These calculated values have been blurred a little, so none is exact

approximate DFT-r2SCAN predicts that diffusion of the F_N-Va_N complex in zinc-blende boron nitride (F-43m) (+3 charge state) (remark: The guest and the vacancy have formal charges of one sign, so they may repel, and be kept together only by the definition) has a three-dimensional migration energy of 5.59 eV. approximate DFT-HSE06 predicts that Beᵢ diffusion in cuprite copper(I) oxide (Pn-3m) (+2 charge state) (remark: In r2SCAN a form with the displaced host atom further from the guest, or the host further rearranged, lies up to 0.1 eV below the lowest compact form; The lowest form's or the saddle's largest moves, in the smaller cell and then in HSE06, add up to over 0.8 Å, so HSE06's value is less sure) has a three-dimensional migration energy of 0.65 eV. approximate DFT-r2SCAN gives Niᵢ diffusion in wurtzite aluminum nitride (P6₃mc) (+2 charge state, unpaired electrons: 2) a migration barrier within the (0 0 1) plane of 1.88 eV. approximate DFT-r2SCAN gives diffusion of the Al_Ta-Va_Ta complex in rock-salt tantalum monocarbide (Fm-3m) (remark: The lowest form has the vacancy as far from the guest as the definition allows, so they may repel, and be kept together only by the definition) a three-dimensional migration energy of 4.91 eV. approximate DFT-r2SCAN predicts that diffusion of the Zn_Ga-Va_Ga complex in zinc-blende gallium(III) phosphide (F-43m) (-4 charge state) (remark: The guest and the vacancy have formal charges of one sign, so they may repel, and be kept together only by the definition) has a three-dimensional migration energy of 2.49 eV. approximate DFT-HSE06 gives Zrᵢ diffusion in wurtzite gallium(III) nitride (P6₃mc) (+2 charge state) a migration barrier within the (0 0 1) plane of 1.7 eV. approximate DFT-r2SCAN gives Nᵢ diffusion in fluorite-type nickel disilicide (Fm-3m) (remark: The final single points moved r2SCAN's barrier by +0.14 eV, so it depends on the k-points, or on which electronic state a run finds) a three-dimensional migration energy of 0.12 eV. approximate DFT-r2SCAN predicts that Ga migration by the interstitial mechanism in SrTiO3 (I4/mcm) (tetragonal, charge +3) has a three-dimensional migration energy of 0.34 eV. approximate DFT-r2SCAN gives Ti migration by the interstitial mechanism in YF3 (Pnma) (orthorhombic, charge +4) an Em along [0 1 0] of 1.3 eV. approximate DFT-HSE06 gives diffusion of the Sb_As-Va_As complex in ordered zinc-blende As₂GaIn (P-4m2) (+1 charge state) a three-dimensional migration energy of 2.62 eV. approximate DFT-r2SCAN gives Ar migration by the interstitial mechanism in Si3N4 (P63/m) (β-phase, charge 0) an Em along [0 0 1] of 0.32 eV. approximate DFT-HSE06 gives Au migration by the interstitial mechanism in SnO (P4/nmm) (tetragonal, charge +1) a migration barrier within the (0 0 1) plane of 0.2 eV. approximate DFT-HSE06 gives Co migration by the interstitial mechanism in La2O3 (P-3m1) (hexagonal, charge 0, unpaired electrons: 1) a migration barrier within the (0 0 1) plane of 0.37 eV. approximate DFT-HSE06 gives Geᵢ diffusion in zircon-type hafnium orthosilicate (I4₁/amd) (neutral) (remark: The lowest form's or the saddle's largest moves, in the smaller cell and then in HSE06, add up to over 0.8 Å, so HSE06's value is less sure) an Em along [0 0 1] of 0.26 eV. approximate DFT-r2SCAN predicts that Inᵢ diffusion in diamond-cubic germanium (Fd-3m) (+1 charge state) has a three-dimensional migration energy of 1.74 eV. approximate DFT-r2SCAN predicts that Pdᵢ diffusion in ordered ferroelectric HZO (Pc) (+2 charge state) has an Em along [1 0 0] of 2.34 eV. approximate DFT-r2SCAN predicts that Ni migration by the interstitial mechanism in Al2O3 (C2/m) (θ-phase, charge +2, unpaired electrons: 2) has an Em along [0 1 0] of 0.4 eV. approximate DFT-r2SCAN gives Heᵢ diffusion in bixbyite scandia (Ia-3) (neutral) a three-dimensional migration energy of 0.93 eV. approximate DFT-HSE06 gives Pdᵢ diffusion in zinc-blende gallium(III) arsenide (F-43m) (neutral) a three-dimensional migration energy of 0.28 eV. approximate DFT-HSE06 gives Beᵢ diffusion in ordered zinc-blende GeSi (F-43m) (+2 charge state) a three-dimensional migration energy of 0.19 eV. approximate DFT-HSE06 gives Cu migration by the interstitial mechanism in SiC (F-43m) (3C, charge +1) a three-dimensional migration energy of 1.47 eV. approximate DFT-r2SCAN predicts that Cᵢ diffusion in β-gallium(III) oxide (C2/m) (+4 charge state) has an Em along [0 1 0] of 1.31 eV. approximate DFT-r2SCAN gives diffusion of the Sc_Al-Va_Al complex in zinc-blende aluminum arsenide (F-43m) (-3 charge state) a three-dimensional migration energy of 1.53 eV. approximate DFT-r2SCAN predicts that Asᵢ diffusion in bulk 2H-tungsten diselenide (P6₃/mmc) (+1 charge state, unpaired electrons: 2) (remark: r2SCAN's barrier changed by -0.17 eV from the smaller supercell to the larger, so it may not be converged in the cell's size) has a migration barrier within the (0 0 1) plane of 0.01 eV.